Surrogate-model predictions for real and hypothetical materials (not calculations)

[ML-DFT (r2SCAN)] In-doped Ta at 750 K: segregation free energy at grain boundaries (ΔF_seg) = -0.35 eV
[ML-DFT (r2SCAN)] Hf (P6₃/mmc), dilute Mo solute: dissolution energy from the elemental solute = 1.16 eV
[ML-r2SCAN+rVV10] PrScO3 (Pnma): shear modulus = 91 GPa
[ML-DFT (r2SCAN)] VRh₃/GaP(100) Schottky contact: specific interface energy γ_i = 0.17 J m-2
[ML-DFT (r2SCAN)] Sn₃ZnZr₅ (Pnma): plasma frequency ω_p = 2.27 eV
[ML-hybrid DFT (HSE06)] O (P3121): ε_∞ = 2.70
[ML-RPBE] CaRhIn5 (P4/mmm), (100) surface: hydrogen adsorption energy calculated with the RPBE functional = -0.08 eV
[ML-DFT (r2SCAN)] MoAlO₄Cl (P4/nmm): CBM effective mass = 2.53 mₑ
[ML-DFT (r2SCAN)] CoNa₂KF₅ (I4̄2m): CBM effective mass = 16.2 mₑ
[ML-r2SCAN+rVV10] amorphous In₀.₆₇Ge₀.₂₇P₀.₀₆O₁.₆₉₅ (remark: a learned potential made the glass): Young's modulus E = 94 GPa
[ML-RPBE] Cu₁₁IrRu₁₄Co₁₈ (R3̄m), (0001) facet: oxygen adsorption energy calculated with the RPBE functional = 0.76 eV
[ML-DFT (r2SCAN)] Sc₃Si₅/Ga₂AsP(110) Schottky contact: specific interface energy γ_i = 0.17 J m-2
[ML-DFT (r2SCAN)] CrLiN₂ (I4̄2d): K_0 = 112 GPa
[ML-DFT (r2SCAN)] ZrCaNa₂F₈ (I4̄) (remark: without LO-TO splitting): top zone-centre optical mode = 507 cm-1
[ML-r2SCAN with HSE06 band edges] ScCu₂Ga/Si(111) Schottky contact, with segregated Zn (remark: this method failed a lab check): electron injection barrier = 0.32 eV
[ML-HSE06+SOC] ZnSe/Al0.8125Ga0.1875As on Ge(110) (remark: this method failed a lab check): conduction band offset E_c(second layer) − E_c(first layer) = 0.25 eV
[ML-r2SCAN and PBEsol+U] Mg₁₆Se₁₃S₃ (P6₃/mmc): ε_∞ = 5.89
[ML-DFT (r2SCAN)] GaPdScY (Amm2): room-temperature resistivity = 67 μΩ cm
[an ML model of a dielectric-dependent hybrid+SOC] La₀.₅Bi₀.₅InO₃/CaZr₀.₇₅Hf₀.₂₅O₃ interface (substrate: Sr₀.₅Pb₀.₅TiO₃(001)) (remark: this method failed a lab check): valence band offset E_v(first layer) − E_v(second layer) = 1.17 eV
[ML-r2SCAN with HSE06's shift] amorphous La₀.₄₁Al₀.₃₉Ta₀.₂O₁.₇ (remark: a learned potential made the glass; this method failed a lab check): estimated Tauc gap = 5.34 eV
[ML-r2SCAN with HSE06 band edges] CoZn₁₃/AlGaN₂(0001̄) Schottky contact (remark: this method failed a lab check): electron injection barrier = 2.43 eV
[ML-r2SCAN, quasi-harmonic to first order] Cu₃Fe₆Mn₁₀K₂Ge₉ (C2/m): r²SCAN orientation-averaged coefficient of linear thermal expansion at 300 K = 16.6 ppm/°C
[ML-r2SCAN+rVV10 with HSE06 band edges] Al₃Sc(111) on top of wurtzite-structured ZnO(101̄0): electron injection barrier = -0.32 eV
[ML-DFT (r2SCAN)] amorphous Zr55Hf35Pb10 oxynitride with 7% N (remark: a learned potential made the glass): ε_s = 23.1
[ML-r2SCAN with HSE06 band edges] Bi₃TeO₉B (P6₃), Pb incorporated on the Bi sublattice, growth conditions giving the lowest defect formation energy (remark: further charges may be stable): formation energy for E_F in the middle of the band gap = 0.14 eV
[ML-PBE0] KCo3Nd2Ti2O12 (Pn-3): ε_∞ = 6.15
[ML-DFT (r2SCAN)] LaNb (Cccm): estimated bandgap = 0.00 eV
[ML-hybrid DFT (HSE06)] C₆H₆O₂S (P2₁/c), C antisite on the H site (remark: further charges may be stable): transition level ε(0/+) measured from the VBM = 1.23 eV
[ML-DFT (r2SCAN)] Pb₃SbTa₃O₁₂ (R3m): m_h* = 2.43 mₑ
[ML-r2SCAN+rVV10] amorphous Si₀.₄₈Ca₀.₂Zr₀.₁₈B₀.₁₄O₁.₇₃ (remark: a learned potential made the glass): Young's modulus E = 70 GPa
[ML-r2SCAN with hybrid band edges] amorphous TaO₁.₅₂N₀.₆₅/SiGe₃ gate stack (remark: a learned potential made the glass; this method failed a lab check): electron barrier height = 0.76 eV
[ML-r2SCAN and HSE06] FrYbB₄H₁₆ (C2/c): ε_∞ = 2.34